According to ML-DFT (r2SCAN), SbAsOSeS [#7] has a hole effective mass m_h* of 1.2 m0. According to ML-r2SCAN+U+rVV10, K2Ca3Mn2HgCl16 [#10] has a hole effective mass m_h* of 9 m0. At the ML-DFT (r2SCAN) level, LaCoSe [P213] shows a hole effective mass m_h* of 2.2 m0. According to ML-r2SCAN+U+rVV10, Na3Cs3VCl8 [#166] has a hole effective mass m_h* of 27 m0. According to ML-r2SCAN+rVV10, B9H10AgSO2 [#4] has a hole effective mass m_h* of 5 m0. At the ML-r2SCAN+rVV10 level, BaAs2F8 [#12] shows a hole effective mass m_h* of 4 m0. According to ML-r2SCAN+rVV10, KNa2Tl3Cl6 [#12] has a hole effective mass m_h* of 1.4 m0. According to ML-r2SCAN+rVV10, SrMg6Zn3Te10 [#2] has a hole effective mass m_h* of 0.9 m0. At the ML-r2SCAN+U level, Tb3CuO6 [P-1] shows a hole effective mass m_h* of 2.0 m0. At the ML-DFT (r2SCAN) level, CeCdTeN [#166] shows a hole effective mass m_h* of 5 m0. According to ML-r2SCAN+rVV10, MgSc2Te4 [#62] has a hole effective mass m_h* of 0.5 m0. At the ML-DFT (r2SCAN) level, Ac2LaScH12 [#146] shows a hole effective mass m_h* of 0.8 m0. At the ML-DFT (r2SCAN) level, Ag3Zn2V5O16 [#13] shows a hole effective mass m_h* of 9 m0. According to ML-r2SCAN+rVV10, C6H9NO7S [#2] has a hole effective mass m_h* of 12 m0. At the ML-DFT (r2SCAN) level, TiTaSbO6 [#2] shows a hole effective mass m_h* of 1.7 m0. At the ML-r2SCAN+rVV10 level, B28H32O4S2 [P-1] shows a hole effective mass m_h* of 12 m0.